1. cubic ZnBa3Se4 (P-43m, #215), vacancy on the zinc sublattice, at the allowed chemical potentials that minimize its formation energy: ML-r2SCAN+rVV10 with HSE06 band edges (remark: further charges may be stable) formation energy with Fermi level in mid gap 0.9 eV
2. a-Hf0.84Al0.09Si0.07Ox: ML-r2SCAN+rVV10 (remark: a learned potential made the glass) formation energy -3.6 eV/atom
3. Sc2Nb2C3 (C2/m), (101) surface: ML-r2SCAN work function 3.5 eV
4. YWN3 (Ama2), neutral N vacancy, N-rich: ML-r2SCAN formation energy 2.7 eV
5. a-Te0.45Sb0.23Si0.18Se0.14: ML-r2SCAN with HSE06's shift (remark: a learned potential made the glass; this method failed a lab check) estimated Tauc gap 1.1 eV
6. triclinic Pd20H28NiO6 (P-1, #2): ML-r2SCAN+rVV10 formation energy -0.3 eV per atom
7. crystalline Bi3HfN4 on amorphous ZrO2: ML-r2SCAN (remark: a learned potential made the glass; this method failed a lab check) effective work function 4.0 eV
8. In0.5Ga0.5As/ZnSe0.75Te0.25 heterostructure on GaAs(001): ML-HSE06 + spin-orbit coupling (remark: this method failed a lab check) hole barrier from the first layer into the second 0.6 eV
9. cubic Mn (P4_132, #213), Mg at infinite dilution: ML-r2SCAN heat of solution from its element 0.4 eV
10. In0.4375Ga0.5625As0.9375Sb0.0625/In0.5Al0.25Ga0.25As heterostructure on GaAs0.5Sb0.5(001): ML-HSE06 + spin-orbit coupling (remark: this method failed a lab check) electron barrier from the first layer into the second 0.2 eV
11. TiS2 contact to MoSe2 monolayer: ML-r2SCAN+rVV10 unrelaxed work of separation 0.3 J/m²
12. tetragonal FeCd2AlTe4 (I-42m, #121), neutral vacancy on the iron sublattice, at the Fe-rich extreme: ML-r2SCAN formation energy 0.2 eV